A fitted model's guesses (not first-principles results).

tetragonal CaHf7Pb7O23 (space group P4/mcc, no. 124) by ML-r2SCAN meta-GGA => bulk modulus B 129 GPa
amorphous Ge34Te35Si31 by ML-r2SCAN meta-GGA (remark: a learned potential made the glass) => static relative permittivity εr 18.3